Surrogate-model predictions

4H-SiC [P63mc], substitutional B on the C site paired with substitutional In on the C site (BC–InC) | ML-estimated HSE06 | association energy (B_C (q = -1) + In_C (q = 0) -> (B_C–In_C) (q = -1), > 0 is attractive) 0.54 eV
wurtzite AlN [P63mc], Nb on Al's site next to Nb on Al's site | estimated HSE06 (remark: shallow levels aren't counted) | (+1/0) defect level above the top of the valence band 3.75 eV
m-HfO2, substitutional Li on the Hf site paired with substitutional Ta on the Hf site (LiHf–TaHf) | ML-HSE06 | association energy (Fermi level at the conduction band minimum, > 0 is attractive) -0.29 eV